## film of AlInN2(010) [wurtzite (10-10)] on TiS3(001)
ML-r2SCAN+rVV10 with HSE06 band edges results
CBO (AlInN2 relative to TiS3): 1.3 eV

## film of K2Te(111) on Li2CeN2(0001)
ML-r2SCAN+rVV10 with HSE06 band edges results
CBO (K2Te relative to Li2CeN2): -0.8 eV

## film of MgTi2O5(001) on GdTaO4(001)
ML-r2SCAN+rVV10 with HSE06 band edges results
remark: 4f levels left out
CBO (MgTi2O5 relative to GdTaO4): -0.8 eV

## film of CdF2(111) on GaAs(111)B, lattice match 3
ML-r2SCAN+rVV10 with HSE06 band edges results
CBO (CdF2 relative to GaAs): -0.8 eV

## film of RuSi(100) on WO3(001)
ML-r2SCAN+rVV10 with HSE06 band edges results
CBO (RuSi relative to WO3): 1.1 eV

## film of hexagonal CdSe(10-10) on Cu2CdSiTe4(001)
ML-r2SCAN+rVV10 with HSE06 band edges results
CBO (CdSe relative to Cu2CdSiTe4): -0.5 eV

## Cmm2 V2MoO8(010) on Pnma YScO3(100)
ML-r2SCAN+rVV10 with HSE06 band edges results
CBO (V2MoO8 relative to YScO3): -3.9 eV

## film of NiSi3P4(101) on Ca4P2O(001)
ML-r2SCAN+rVV10 with HSE06 band edges results
CBO (NiSi3P4 relative to Ca4P2O): -0.5 eV

## Fm-3m PbTe(100) on P63/mmc Al5C3N(0001)
ML-r2SCAN+rVV10 with HSE06 band edges results
CBO (PbTe relative to Al5C3N): -1.6 eV

## Fm-3m Rb2TeCl6(110) on Pmc21 ScAlN2(010) [wurtzite (10-10)]
ML-r2SCAN+rVV10 with HSE06 band edges results
CBO (Rb2TeCl6 relative to ScAlN2): -2.7 eV

## film of ScPtSb(100) on AlP(110)
ML-r2SCAN+rVV10 with HSE06 band edges results
CBO (ScPtSb relative to AlP): 0.3 eV

## film of cubic GaN(110) on SrMg2As2(10-11)
ML-r2SCAN+rVV10 with HSE06 band edges results
CBO (GaN relative to SrMg2As2): -0.3 eV

## film of LiCl(100) on MoO3(100), lattice match 2
ML-r2SCAN+rVV10 with HSE06 band edges results
CBO (LiCl relative to MoO3): 6.0 eV

## film of Gd3NbO7(100) on BP(110)
ML-r2SCAN+rVV10 with HSE06 band edges results
remark: 4f levels left out
CBO (Gd3NbO7 relative to BP): 0.0 eV

## P63/mmc MoTe2(0001) on Fm-3m CdO(100), fit 2
ML-r2SCAN+rVV10 with HSE06 band edges results
CBO (MoTe2 relative to CdO): 0.7 eV

## film of LaYO3(110) on HfSiO4(110), lattice match 2
ML-r2SCAN+rVV10 with HSE06 band edges results
CBO (LaYO3 relative to HfSiO4): 0.4 eV

## film of NaAlF4(010) on Si2CN4(100)
ML-r2SCAN+rVV10 with HSE06 band edges results
CBO (NaAlF4 relative to Si2CN4): 0.2 eV

## film of SiC(110) (F-43m) on ZrSe3(001)
ML-r2SCAN+rVV10 with HSE06 band edges results
CBO (SiC relative to ZrSe3): 0.7 eV

## Pnma NdScO3(100) on Imma SiB3(010)
ML-r2SCAN+rVV10 with HSE06 band edges results
remark: 4f levels left out
CBO (NdScO3 relative to SiB3): 1.1 eV

## F-43m InSb(110) on Fm-3m GeTe(100)
ML-r2SCAN+rVV10 with HSE06 band edges results
CBO (InSb relative to GeTe): -0.5 eV

## film of CaS(100) on Cu2O(111)
ML-r2SCAN+rVV10 with HSE06 band edges results
CBO (CaS relative to Cu2O): 0.5 eV

## film of PbTe(100) on MgSb2O6(101)
ML-r2SCAN+rVV10 with HSE06 band edges results
CBO (PbTe relative to MgSb2O6): 0.1 eV

## film of ZnO(0001)A on Ca2AsI(0001)
ML-r2SCAN+rVV10 with HSE06 band edges results
CBO (ZnO relative to Ca2AsI): -1.8 eV

## film of Rh2O3(100) on trigonal Pr2O3(0001)
ML-r2SCAN+rVV10 with HSE06 band edges results
remark: 4f levels left out
CBO (Rh2O3 relative to Pr2O3): -1.5 eV